crystal  space group  system  theory  remark  result
amorphous Ta-Y-Lu-O (cation ratio Ta:Y:Lu = 63:25:12)  -  -  ML-r2SCAN with HSE06's shift  a learned potential made the glass; this method failed a lab check  estimated Tauc gap 4.85 eV
Zn2TiO4 (zinc orthotitanate)  Pbca  carriers: electrons  ML-HSE06 with spin-orbit coupling where it matters, over all directions  -  mean electron mass 1.46 m_e
MgHgZn2Te4  I-42m  (102)-oriented surface  an ML model of the study of adsorption in HSE06+D4 (starting from r2SCAN+rVV10's structures)  -  adsorption energy of CO by HSE06+D4 -0.54 eV
a-Cd0.7Y0.3O0.7N0.3 on monolayer MoS2  -  -  ML-r2SCAN with hybrid band edges  a learned potential made the glass; this method failed a lab check  electron barrier 0.45 eV